Surrogate-model predictions for known or invented materials (not calculations):

Within ML-DFT (r2SCAN), amorphous Zr42La39Ti19 oxide (remark: a learned potential made the glass) is found to have a static dielectric constant of 24.3. Within ML-DFT (r2SCAN), LiWIn26P26 (Cm) (temperature: 300) is found to have a mean lattice thermal conductivity with one isotope of each element at 300 K by the Boltzmann equation in r2SCAN of 14.4 W/(m K). Within ML-DFT-PBEsol, TaCu5Te2 (tantalum copper telluride) (I4/mmm) is found to have a phonon-limited resistivity at 300 K of 39.3 μΩ cm. Within ML-hybrid DFT (HSE06), Be on Rh's site in RhPO4 (P3121) (remark: further charges may be stable) is found to have a transition level above valence band (0/-1) of 0.70 eV.